# Approximate values from a learned model for known or invented materials

When CaZrGeO$_5$ in P$\bar{1}$ is calculated with ML-G0W0 with spin-orbit coupling, the predicted E$_{gap}$ is 6.45 eV. We ran ML-r2SCAN+rVV10 with HSE06 band edges on hexagonal CdS (10$\bar{1}$0) on rhombohedral Sb$_2$Te$_3$ (0001) and found that its valence-band edge of CdS above that of Sb$_2$Te$_3$ is -1.21 eV. When cubic SrO (100) on TiO$_2$ (100) [P4$_2$/mnm] is calculated with ML-r2SCAN+rVV10 with HSE06 band edges, the valence-band edge of SrO above that of TiO$_2$ is 2.24 eV. We ran ML-r²SCAN on Ir$_2$Si on a GaP (001) substrate and found that its γ$_{int}$ is 0.80 J/m^2. When Fr$_2$VCl$_6$ in I4/mmm is calculated with ML-r2SCAN+U+rVV10, the m$_e$* is 5.0 m0. We ran ML-r2SCAN+rVV10 on amorphous Si75B25 oxynitride with 74% N (remark: a learned potential made the glass) and found that its ρ is 2.74 g/cc. When CeSbO3 in Pnma is calculated with ML-r2SCAN+U and PBEsol+U, the static k value is 24.3. When trigonal ZrTe$_2$ (0001) on rhombohedral RbSmS$_2$ (0001) is calculated with ML-r2SCAN+rVV10 (remark: this method failed a lab check), the W$_{sep}$ is 0.30 J/m^2. When the (131) face of Zr$_2$BN in Cmcm is calculated with ML-r²SCAN, the surface energy γ is 2.08 J/m^2. We ran ML-HSE06 on magnesium perchlorate (Mg(ClO$_4$)$_2$) in P2$_1$/c and found that its electronic dielectric constant is 2.28. When Pm-3m ScPt3(111) on Amm2 BaTiO3(010) is calculated with ML-r2SCAN+rVV10 (remark: this method failed a lab check), the W$_{sep}$ is 1.62 J/m^2. We ran ML-r2SCAN+rVV10 with HSE06 band edges on a 1T-TaS$_2$ contact to Bi$_2$Se$_3$ monolayer (remark: this method failed a lab check) and found that its electron injection barrier is -0.20 eV. When the (210) surface of ZnO2 in Pa-3 is calculated with ML-r²SCAN, the surface energy γ is 1.12 J/m^2. We ran ML-r²SCAN on Ag$_3$TiF$_9$ in P2$_1$ and found that its hole mass is 9.6 m0. When Si$_2$(CN$_2$)Br$_6$ in Cmmm is calculated with ML-r2SCANh (remark: without LO-TO splitting), the highest optical phonon frequency at Γ is 1921 cm-1. We ran ML-r²SCAN on Rb$_3$Ca$_6$Ta$_2$Tl$_5$F$_{30}$ in Ima2 and found that its static k value is 12.1. When HfPd3 on α-Ga2O3(0001) is calculated with ML-r2SCAN with HSE06 band edges (remark: this method failed a lab check), the electron injection barrier is 0.69 eV. We ran ML-HSE06 on a learned potential's paths on Ba vacancy migration in Ba$_3$Ra$_9$Cr$_8$O$_{36}$ in F$\bar{4}$3m (ion charge: 2, path: the easiest) and found that its barrier height for migration is 2.04 eV. When amorphous Ge63Al37 oxide is calculated with an ML model of a learned potential, the ρ is 3.24 g/cc. When the (001) face of Bi$_2$MoO$_6$ in P4$_2$/mnm is calculated with an ML model of the study of adsorption in HSE06+D4 (starting from r2SCAN's structures), the adsorption energy of fluorine from HSE06 with the D4 dispersion correction is 1.17 eV. When a cubic YH$_2$ (111)/orthorhombic La$_2$TiO$_5$ (010) stack is calculated with ML-r2SCAN+rVV10 with HSE06 band edges (remark: this method failed a lab check), the electron injection barrier is 0.69 eV. We ran ML-r²SCAN on Nb3Mo2TcGa2 in C2 and found that its shear modulus is 100 GPa. We ran ML-r2SCAN with HSE06 band edges on WIr3 on BeTe(001) (remark: this method failed a lab check) and found that its electron injection barrier is 2.20 eV. We ran ML-r²SCAN on Lu4Si3O12 in R-3 and found that its E$_{form}$ is -3.48 eV/atom. When amorphous Sn6Ge63Te31 is calculated with ML-r2SCAN with HSE06's shift (remark: a learned potential made the glass; this method failed a lab check), the predicted optical band gap (Tauc) is 0.27 eV. When amorphous Hf73Si27 oxynitride with 7% N is calculated with ML-r2SCAN+rVV10 (remark: a learned potential made the glass), the ρ is 7.62 g/cc. When gamma-magnesium orthosilicate is calculated with ML-r²SCAN, the mean linear CTE at room temperature is 6.7 ppm/K. We ran ML-r²SCAN on Ti2Ni3 in Cmcm and found that its mean linear CTE at room temperature is 10.7 ppm/K. We ran ML-r2SCAN+rVV10 with HSE06 band edges on monoclinic TiS$_3$ (001) on PuBr3-type DyCl$_3$ (010) (remark: 4f levels left out) and found that its valence-band edge of TiS$_3$ above that of DyCl$_3$ is 2.64 eV. We ran ML-r2SCAN with HSE06 band edges on a missing Rh atom in LiZrRhGe in Imm2 (growth conditions giving the lowest defect formation energy) (remark: further charges may be stable) and found that its E$_{form}$ (E$_F$ at midgap) is 1.41 eV. We ran ML-r2SCAN+rVV10 on NiAl (110) bonded to YF$_3$ (111) (β-YF3 structure) (remark: this method failed a lab check) and found that its W$_{sep}$ is 0.62 J/m^2. We ran ML-r²SCAN on Sc5In2Pb2 in Cmce and found that its E$_{form}$ is -0.55 eV/atom.